Output of a DFT surrogate for known or invented materials (not first-principles results).

ZrN on Ge(110) was studied in ML-r²SCAN, where its interface energy equals 1.60 J/m2.